ML-r2SCAN meta-GGA gives a Ce$_2$ThB$_6$C$_3$(10$\bar{1}$1) slab (R$\bar{3}$m) a surface energy σ of 1.81 J m⁻². ML-r2SCAN meta-GGA predicts that a ReFeNi$_2$(043) slab (Cmcm) has a surface energy σ of 2.63 J m⁻². ML-r2SCAN meta-GGA predicts that the (01-12) surface of Sc2Pd3Ga (P-3m1) has a surface energy σ of 1.28 J m⁻². ML-GGA-PBEsol gives a Nb$_4$CP$_3$(10$\bar{1}$3) slab (P6$_3$/mmc) a surface energy σ of 2.45 J m⁻².